Machine-learning estimates, not calculations

I4/mmm Ba2ZrS4(001) on Fm-3m LiBr(100) | surrogate r2SCAN+rVV10 | work of separation 0.3 J/m²
PtCoO2(0001) (R-3m) deposited on SrO2(001) (I4/mmm) | surrogate r2SCAN+rVV10 (remark: this method failed a lab check: work of separation) | work of separation 2.9 J/m²
MnSb(10-11) (P63/mmc) deposited on RbHoO2(0001) (R-3m) | surrogate r2SCAN+rVV10 (remark: this method failed a lab check: work of separation) | work of separation 0.5 J/m²
LaPb3(100) (Pm-3m) deposited on Ca3VN3(100) (Cmcm) | surrogate r2SCAN+rVV10 (remark: this method failed a lab check: work of separation) | work of separation 0.8 J/m²
Lu(0001) (P63/mmc) deposited on Sr2PdO3(001) (Immm) | surrogate r2SCAN+rVV10 (remark: this method failed a lab check: work of separation) | work of separation 2 J/m²
Ru5Si3(100) (Pbam) deposited on ZrO2(001) (P42/nmc) | surrogate r2SCAN+rVV10 (remark: this method failed a lab check: work of separation) | work of separation 1.6 J/m²
MoO3(100) (Pnma) deposited on SrMoO4(001) (I41/a) | surrogate r2SCAN+rVV10 | work of separation 0.5 J/m²
RbTmO2(10-14) (R-3m) deposited on Ba2TiO4(10-1) (P21/c) | surrogate r2SCAN+rVV10 | work of separation 0.9 J/m²
Co2MnGa(100) (Fm-3m) deposited on AlInAs2(001) (P-4m2) [zincblende (100)] | surrogate r2SCAN+rVV10 (remark: this method failed a lab check: work of separation) | work of separation 2.3 J/m²
MgB2(10-11) (P6/mmm) deposited on IrO2(110) (P42/mnm) | surrogate r2SCAN+rVV10 | work of separation 3.5 J/m²
SrMg(111) (Pm-3m) deposited on V3S(101) (I-42m) | surrogate r2SCAN+rVV10 | work of separation 2 J/m²
Pd(100) (Fm-3m) deposited on Ni2In3(10-10) (P-3m1) | surrogate r2SCAN+rVV10 | work of separation 3.5 J/m²
Ir(100) (Fm-3m) deposited on FeAl3Si2(001) (Pbcn) | surrogate r2SCAN+rVV10 | work of separation 5.6 J/m²
FeRh(100) (Pm-3m) deposited on Ni3C(10-14) (R-3c) | surrogate r2SCAN+rVV10 | work of separation 4.6 J/m²
Ti3B4(001) (Immm) deposited on V3S(101) (I-42m) | surrogate r2SCAN+rVV10 | work of separation 4.1 J/m²
AuSn(0001) (P63/mmc) deposited on V(100) (Im-3m) | surrogate r2SCAN+rVV10 | work of separation 3.4 J/m²